Rough figures, taken from calculations and perturbed at random

Task: estimate the approximate hybrid DFT (HSE06) result for the (Mn<sub>Ga</sub> + P<sub>N</sub>) complex in wurtzite gallium(III) nitride [P6<sub>3</sub>mc, No. 186].
Answer: pairing energy (> 0 is attractive) for neutral pair from neutral constituents 0.33 eV

Task: estimate the approximate hybrid DFT (HSE06) result for the (Al<sub>Zr</sub> + Ta<sub>Hf</sub>) complex in ordered Hf<sub>0.5</sub>Zr<sub>0.5</sub>O<sub>2</sub> [Pc, No. 7] (ordered alloy).
Answer: pairing energy (> 0 is attractive) for Al<sub>Zr</sub>[-] + Ta<sub>Hf</sub>[-] ⇌ (Al<sub>Zr</sub>-Ta<sub>Hf</sub>)[2-] -0.23 eV

Q: What does approximate hybrid DFT (HSE06) give for the (B<sub>Ga</sub> + Be<sub>Ga</sub>) complex in zinc blende gallium(III) arsenide [F-43m, No. 216]?
A: The pairing energy (> 0 is attractive) for neutral pair from neutral constituents is -0.17 eV.

Q: What does approximate DFT (r2SCAN) give for Li migration by the interstitial mechanism in C [Fd-3m] (diamond-cubic, charge +1)?
A: The migration barrier for 3D percolation is 1.82 eV.

Q: What does approximate hybrid DFT (HSE06) give for diffusion of interstitial Si in monoclinic hafnium dioxide (charge state +4)?
A: The E<sub>m</sub> in the (1 0 0) plane is 2.49 eV.

Task: estimate the approximate DFT (r2SCAN) result for diffusion of interstitial Ru in zinc blende ZnSe (charge state 0, unpaired electrons: 2).
Answer: migration barrier for 3D percolation 0.56 eV

Task: estimate the approximate hybrid DFT (HSE06) result for the (Mo<sub>In</sub> + F<sub>i</sub>) complex in bixbyite indium sesquioxide [Ia-3, No. 206] (remark: Mo_In–F_i(+2) is lower with its parts further apart).
Answer: double donor level (2+/+) above E<sub>v</sub> 1.64 eV

Task: estimate the approximate hybrid DFT (HSE06) result for the (B<sub>Mg</sub> + V<sub>Mg</sub>) complex in rock salt magnesia (remark: at or just beyond a band edge in HSE06).
Answer: transition level (-/3-) above E<sub>v</sub> 6.7 eV

Task: estimate the approximate hybrid DFT (HSE06) result for C on O's site next to Hf on Si's site in α-quartz SiO2 [P3221] (remark: C_O–Hf_Si(+4) can rearrange into a lower defect; C_O–Hf_Si(+4) has rearranged away from the named sites; C_O–Hf_Si(+4) may not be converged; the host may rearrange around C_O–Hf_Si(+4)).
Answer: pairing energy (> 0 is attractive) for C<sub>O</sub>[2+] + Hf<sub>Si</sub>[0] + 2 h⁺ ⇌ (C<sub>O</sub>-Hf<sub>Si</sub>)[4+] 2.44 eV

Q: What does approximate hybrid DFT (HSE06) give for P on Si's site next to a vacancy of C in 4H-SiC [P63mc]?
A: The double donor level (2+/+) above E<sub>v</sub> is 0.71 eV.

Q: What does approximate hybrid DFT (HSE06) give for C on O's site next to F on O's site in alpha-Al2O3 [R-3c] (remark: C_O–F_O(-1) has rearranged away from the named sites)?
A: The acceptor ionization energy (0/-) is 4.55 eV.

Task: estimate the approximate hybrid DFT (HSE06) result for the (Ge<sub>Zr</sub> + Nb<sub>Zr</sub>) complex in monoclinic zirconium oxide [P2<sub>1</sub>/c, No. 14].
Answer: pairing energy (> 0 is attractive) for n-type limit, E<sub>F</sub> = E<sub>c</sub> -0.27 eV

Task: estimate the approximate hybrid DFT (HSE06) result for the (Cl<sub>O</sub> + Sn<sub>Zn</sub>) complex in wurtzite zinc(II) oxide [P6<sub>3</sub>mc, No. 186].
Answer: pairing energy (> 0 is attractive) for Cl<sub>O</sub>[+] + Sn<sub>Zn</sub>[+] + e⁻ ⇌ (Cl<sub>O</sub>-Sn<sub>Zn</sub>)[+] 0.02 eV

Task: estimate the approximate hybrid DFT (HSE06) result for the (Li<sub>Zn</sub> + V<sub>Ga</sub>) complex in IGZO (InGaZnO<sub>4</sub>) [P2/m, No. 10] (ordered alloy) (remark: Li_Zn–v_Ga(-3) can rearrange into a lower defect; Li_Zn–v_Ga can rearrange into a lower defect; v_Ga(-2) can rearrange into a lower defect; v_Ga can rearrange into a lower defect).
Answer: pairing energy (> 0 is attractive) for Li<sub>Zn</sub>[-] + V<sub>Ga</sub>[2-] ⇌ (Li<sub>Zn</sub>-V<sub>Ga</sub>)[3-] -0.06 eV

Task: estimate the approximate hybrid DFT (HSE06) result for the (F<sub>O</sub> + Na<sub>Sr</sub>) complex in tetragonal strontium titanium oxide [I4/mcm, No. 140] (remark: sensitive to the host's soft mode; the perfect host can distort, which the reference lacks).
Answer: pairing energy (> 0 is attractive) for neutral pair from neutral constituents 3.08 eV

Task: estimate the approximate DFT (r2SCAN) result for the Te–vacancy pair moving on the Si sublattice in diamond-cubic silicon (charge state 0, unpaired electrons: 2) (remark: If the spin changes on the way, to 0 unpaired electrons, the barrier in r2SCAN could be as low as 1.95 eV; If the spin changes on the way, to 0 unpaired electrons, the barrier in HSE06 could be as low as 1.97 eV).
Answer: migration barrier for 3D percolation 2.12 eV

Task: estimate the approximate hybrid DFT (HSE06) result for diffusion of interstitial H in wurtzite aluminum nitride (charge state +1).
Answer: E<sub>m</sub> in the (0 0 1) plane 1.23 eV

Q: What does approximate DFT (r2SCAN) give for Zn migration by the interstitial mechanism in GaP [F-43m] (zinc-blende, charge +2)?
A: The migration barrier for 3D percolation is 0.52 eV.

Q: What does approximate hybrid DFT (HSE06) give for Li on Ga's site next to a vacancy of O in β-Ga2O3 [C2/m]?
A: The double donor level (2+/+) above E<sub>v</sub> is 0.36 eV.

Task: estimate the approximate hybrid DFT (HSE06) result for the (V<sub>As</sub> + H<sub>i</sub>) complex in cubic boron arsenide [F-43m, No. 216] (remark: v_As–H_i(0) can rearrange into a lower defect; v_As–H_i can rearrange into a lower defect; v_As(0) can rearrange into a lower defect).
Answer: pairing energy (> 0 is attractive) for V<sub>As</sub>[0] + H<sub>i</sub>[0] ⇌ (V<sub>As</sub>-H<sub>i</sub>)[0] 4.29 eV

Q: What does approximate hybrid DFT (HSE06) give for F on O's site next to F on O's site in cubic Sc2O3 [Ia-3]?
A: The pairing energy (> 0 is attractive) for F<sub>O</sub>[+] + F<sub>O</sub>[+] ⇌ (F<sub>O</sub>-F<sub>O</sub>)[2+] is -0.43 eV.

Q: What does approximate hybrid DFT (HSE06) give for the (Y<sub>Ti</sub> + H<sub>i</sub>) complex in anatase titania [I4<sub>1</sub>/amd, No. 141]?
A: The donor level (+/0) above E<sub>v</sub> is 1.13 eV.

Task: estimate the approximate DFT (r2SCAN) result for Re migration by the vacancy mechanism in Cu [Fm-3m] (fcc, on Cu's site, paired with a vacancy of Cu) (remark: The lowest form has the vacancy as far from the guest as the definition allows, so they may repel, and be kept together only by the definition).
Answer: migration barrier for 3D percolation 1.08 eV

Q: What does approximate DFT (r2SCAN) give for Sc migration by the vacancy mechanism in BeO [P63mc] (wurtzite, on Be's site, paired with a vacancy of Be, charge -1)?
A: The E<sub>m</sub> in the (0 0 1) plane is 2.6 eV.

Task: estimate the approximate hybrid DFT (HSE06) result for a V<sub>Ge</sub> center in α-quartz germanium oxide [P3<sub>1</sub>21, No. 152] (remark: v_Ge(-4) may not be converged; v_Ge can rearrange into a lower defect).
Answer: transition level (2-/4-) above E<sub>v</sub> 5 eV

Q: What does approximate hybrid DFT (HSE06) give for the (Hf<sub>Al</sub> + Mg<sub>Al</sub>) complex in rhombohedral perovskite lanthanum aluminum oxide?
A: The donor level (+/0) above E<sub>v</sub> is -0.52 eV.